Machine-learning estimates, not calculations

* zinc-blende GaAs, Se_As-V_As complex: ML-predicted HSE06 binding energy (positive if they attract) (Se_As(+1) + v_As(-1) → Se_As–v_As(0)) 0.55 eV
* monoclinic HfO2, Zr occupying one Hf site directly beside the Fe_i defect: ML-estimated HSE06 binding energy when E_F lies at the host's own trapped hole's level 0.08 eV